Estimates, from a fitted model

For each compound: ML-estimated bulk modulus [gigapascals]; ML-estimated thermal conductivity [W/(m K)]; ML-estimated enthalpy of formation ΔH_f [eV per atom]; ML-estimated Debye temperature [K]; ML-estimated melting temperature [K]
N5 Zr6 (#12): 217 22.1 -1.80 540 2800
Cd0.97Ni0.03S: 61 7.8 -0.75 214 1600
B4 In1 Li1 O8: 95 3.70 -2.53 577 1300
PtSb1.7Sn0.3: 131 3.23 -0.50 258 1300
O4 Sc2 Zn1: 173 8.7 -3.33 600 2300
Hf1 Ru2: 243 10.6 -0.40 311 2300
NbCu2: 170 56 -0.03 381 1400
Y0.4Zr0.4F3.6: 46.0 2.44 -3.75 356 880
MnPbO4: 173 5.4 -1.42 402 1400
Ba6 Co1 O27 Si9 Y1: 84 2.06 -3.23 433 1700
HfSe (Fm-3m): 134 11.9 -1.26 285 2300
Nb0.96Te1.01As0.0285Sb0.0015: 82 3.48 -0.48 249 1800
As1 Ce1 S1: 84 2.11 -1.79 300 1900
Er3 Ho1 P4: 98 5.2 -1.72 344 2700
Mo2O: 271 17.6 -0.75 398 1900
Br1 Sb1 Sn1: 26.8 2.04 -0.44 164 650
MoYV: 104 11.6 0.00 253 1600
Cd3 O8 Pr4: 112 2.02 -2.75 314 1800
Ni2 O7 Ta2: 194 4.02 -2.42 465 2100
O12 S1: 7.2 1.81 0.02 202 190
P3 Tm5: 86 9.9 -1.40 273 2300
C1 Ce3 Mg1: 46.4 2.93 -0.30 206 1200
O7 Pb2 Sm2: 163 1.82 -2.32 376 1800
Cu1 Pb1 Sr1: 43.0 17.1 -0.32 198 1100
Cr1 K1 O6 Si2: 105 4.14 -2.83 608 1800
B2 Be1 O4: 209 34.4 -2.88 1074 1500
Cs1 F3 Mg1: 44.4 2.28 -3.56 324 1100
Sn(V3S4)2 (R-3): 90 2.07 -1.06 385 1600
As4 Cl1 H4 O6 P1: 20.9 1.49 -1.03 236 490
Ba2 Br6 Os1: 24.4 0.63 -1.70 132 940
Mn0.0083Nb0.8237B2: 278 72 -0.70 860 3100
TaBa0.1Co1.07Te3: 37.6 1.31 -0.39 177 1300